Estimates for ideal, clean interfaces

Task: estimate the ML-predicted r²SCAN+rVV10 result for matlockite-type BaHCl(001) on a cubic CuI(100) substrate.
Answer: work of separation 0.35 J m-2

Q: What does ML-predicted r²SCAN+rVV10 give for the interface between Ag(001) and Ni2B(101) (remark: this method has passed no lab check, and failed one on pairs that react)?
A: The work of separation is 2.69 J m-2.

Q: What does ML-predicted r²SCAN+rVV10 give for Pm-3m LaMg(110) on Pnma SrHfO3(001) (remark: this method failed a lab check: work of separation)?
A: The work of separation is 1.95 J m-2.

Task: estimate the ML-predicted r²SCAN+rVV10 result for tetragonal V8N(100) on an orthorhombic BiInO3(010) substrate (remark: this method failed a lab check: work of separation).
Answer: work of separation 3.96 J m-2

Task: estimate the ML-predicted r²SCAN+rVV10 result for full-Heusler Co2FeGa(111) on a cubic CdF2(111) substrate (remark: this method failed a lab check: work of separation).
Answer: work of separation 1.41 J m-2

Q: What does ML-predicted r²SCAN+rVV10 give for orthorhombic Nb3B4(001) on a MAX-phase Ti2GaN(10-10) substrate?
A: The work of separation is 3.26 J m-2.

Q: What does ML-predicted r²SCAN+rVV10 give for L12 ScRh3(110) on a tetragonal SnF4(001) substrate (remark: this method failed a lab check: work of separation)?
A: The work of separation is 2.13 J m-2.

Q: What does ML-predicted r²SCAN+rVV10 give for Ag(001) on OsB2(110) (ruthenium diboride structure) (remark: this method has passed no lab check, and failed one on pairs that react)?
A: The work of separation is 2.46 J m-2.

Task: estimate the ML-predicted r²SCAN+rVV10 result for cubic HfC(100) on a hexagonal TaS2(0001) substrate.
Answer: work of separation 1.02 J m-2

Q: What does ML-predicted r²SCAN+rVV10 give for Im-3m Cs(111) on P63/mmc WSe2(0001) (remark: this method failed a lab check: work of separation)?
A: The work of separation is 0.46 J m-2.

Task: estimate the ML-predicted r²SCAN+rVV10 result for hexagonal PtSb(10-10) on a MgCu2-type YPt2(100) substrate.
Answer: work of separation 2.51 J m-2

Q: What does ML-predicted r²SCAN+rVV10 give for TiSi2(111) (Fddd) on a cubic ScSe(100) substrate?
A: The work of separation is 1.21 J m-2.